Estimated by a model fitted to DFT

According to ML-estimated r2SCAN, the F interstitial in TaC (rock-salt) has a migration barrier of 1.34 eV. At the ML-predicted HSE06 level, interstitial Na beside O on the S site in 2H-MoS2 in P63/mmc shows a binding energy (positive if they attract) (O_S(0) + Na_i(+1) → O_S–Na_i(+1)) of 0.1 eV.